# Neural-network predictions for real and hypothetical materials (not simulated directly)

[ML-r2SCAN+rVV10 with HSE06 band edges] ML phosphorene contacted by NbS2 (remark: this method failed a lab check): electron injection barrier = 1.34 eV
[ML-r2SCAN+rVV10 with HSE06 band edges] ML PdS2 contacted by Ni(100) (remark: this method failed a lab check): electron injection barrier = 0.80 eV
[ML-r2SCAN+rVV10 with HSE06 band edges] ML PdSe2 contacted by TiN(100) (remark: this method failed a lab check): electron injection barrier = 0.66 eV
[ML-r2SCAN+rVV10 with HSE06 band edges] monolayer MoSSe (Se side down) on Pb(100) (remark: this method failed a lab check): electron injection barrier = 0.64 eV
[ML-r2SCAN+rVV10 with HSE06 band edges] ML GeSe contacted by NiSi2(111) (remark: this method failed a lab check): electron injection barrier = 1.02 eV
[ML-r2SCAN+rVV10 with HSE06 band edges] ML MoSSe (Se side down) contacted by RhTe2 (remark: this method failed a lab check): electron injection barrier = 1.19 eV
[ML-r2SCAN+rVV10 with HSE06 band edges] monolayer PtS2 on ZrTe2 (remark: this method failed a lab check): electron injection barrier = 0.79 eV
[ML-r2SCAN+rVV10 with HSE06 band edges] ML PtSe2 contacted by Os(10-10) (remark: this method failed a lab check): electron injection barrier = 1.30 eV
[ML-r2SCAN+rVV10 with HSE06 band edges] ML GeS contacted by Co(0001) (remark: this method failed a lab check): electron injection barrier = 1.02 eV
[ML-r2SCAN+rVV10 with HSE06 band edges] monolayer MoS2 on CoSi2(111) (remark: this method failed a lab check): electron injection barrier = 0.98 eV
[ML-r2SCAN+rVV10 with HSE06 band edges] ML WSSe (Se side down) contacted by Pd(110) (remark: this method failed a lab check): electron injection barrier = 1.23 eV
[ML-r2SCAN+rVV10 with HSE06 band edges] monolayer PdSe2 on Ru(0001) (remark: this method failed a lab check): electron injection barrier = 1.07 eV